Approximate values: calculated results with some random noise added.

The approximate HSE prediction for the binding energy (positive if they attract) (between neutral defects) of a substitutional Ta impurity at the Hf site adjacent to a substitutional Sc impurity at the Hf site in m-HfO2 is about 4.45 eV.
The approximate HSE functional places the binding energy (positive if they attract) (between neutral defects) for a Ge vacancy adjacent to a substitutional As impurity at the Ge site in tetragonal GeO2 (remark: the host may rearrange around As_Ge–v_Ge(0); As_Ge–v_Ge can rearrange into a lower defect; v_Ge(0) can rearrange into a lower defect; the host may rearrange around v_Ge(0); v_Ge can rearrange into a lower defect) at 2.73 eV.
For B on C's site next to vanadium (V, which isn't a vacancy) on Si's site in 4H-SiC (P63mc), the approximate HSE transition level above valence band (-1/-2) is about 2.51 eV.
With exchange and correlation described by approximate HSE06 with spin–orbit coupling, the hole barrier from the first layer into the second for the Al0.375In0.625As/In0.4375Ga0.5625As0.875P0.125 heterojunction on a (001) InP substrate is 0.15 eV.
For the transition level above valence band (0/-2) for an interstitial Cu atom adjacent to a substitutional Al impurity at the Hf site in monoclinic HfO2 (No. 14), the approximate PBE0 value is about 5.5 eV.
Approximate PBE0 predicts the transition level above valence band (-1/-2) for antisite Si on the Hf sublattice in zircon-type HfSiO4 to be about 5.65 eV.
Approximate r²SCAN (VASP, relaxed, k points: 6) shift of the electron barrier for the P-for-Si substitution at plane 5, site 1 (4-fold coordinated by Si) in a-Ti0.33Si0.67-on-Si contact sample 1: -0.9 eV.
The approximate HSE data give the migration barrier (in all three dimensions) for Fe migration by the vacancy mechanism in BAs (F-43m, zinc-blende, on B's site, paired with a vacancy of B, charge -3, unpaired electrons: 1) (remark: If the spin changes on the way, to 3 unpaired electrons, the barrier in r2SCAN could be as low as 2.51 eV; In HSE06 the form with 3 unpaired electrons is 0.38 eV lower, and its own barrier is 2.86 eV; In r2SCAN, in the smaller cell, this record's own spin lies at only 2.30 eV at the highest saddle of the path with 3 unpaired electrons) as about 3.10 eV.
If approximate r²SCAN is used for Te-doped Cu at 800 K, the resulting free energy of segregation to grain boundaries is about -0.7 eV.
In the approximate HSE description of an interstitial H atom adjacent to an O vacancy in alpha-Al2O3 (No. 167) (remark: the atom fills the vacancy), the binding energy (positive if they attract) (v_O(0) + H_i(+1) → v_O–H_i(+1)) is about 3.41 eV.
At the approximate r²SCAN+rVV10 with HSE06 band edges level, the electron barrier from the lower sheet into the upper for a bilayer with WSi2N4 on top of W0.75Mo0.25Se2 is 0.85 eV.
If you need the hole barrier from the first layer into the second for the Al0.8125In0.1875As/AlAs heterojunction on a (110) In0.1875Al0.8125As substrate, approximate HSE06 with spin–orbit coupling gives about -0.1 eV.
Approximate HSE predicts the binding energy (positive if they attract) (As_Si(+1) + As_Si(+1) + e⁻ → As_Si–As_Si(+1)) for a substitutional As impurity at the Si site adjacent to a substitutional As impurity at the Si site in zinc-blende Si0.5Ge0.5 (ordered alloy phase) (remark: As_Si–As_Si can rearrange into a lower defect) to be 0.08 eV.
The approximate HSE value of the shift of the band offsets (AlAs less GaAs) for an interstitial hydrogen atom at the interface of AlAs grown on (001)-oriented GaAs (1.56·10¹⁴ at./cm²) (remark: a nearly equal site gives another shift) is -0.09 eV.
What does approximate r²SCAN give for the transition level above valence band (0/-1) of Cl on O's site next to Cl on O's site in α-Al2O3 (R-3c) (remark: at or just beyond a band edge in HSE06)? about 6.96 eV.
Approximate HSE predicts the binding energy (positive if they attract) (between neutral defects) for an As vacancy adjacent to a substitutional Si impurity at the Al site in zinc-blende AlAs (remark: Si_Al–v_As can rearrange into a lower defect) to be about 1.50 eV.
The approximate r²SCAN+rVV10 with HSE06 band edges number for the hole barrier from the lower sheet into the upper of a bilayer with WS2 on top of PbI2 (remark: this method failed a lab check: barrier for holes) is -1.11 eV.
The short answer is that the approximate r²SCAN segregation energy (from the interior of Si) for Te_Ge or Te_Si at the Si0.5Ge0.5/Si(111) interface (0.65·10¹⁴ at./cm²) (remark: the alloy is an ordered stand-in) is about 0.12 eV.
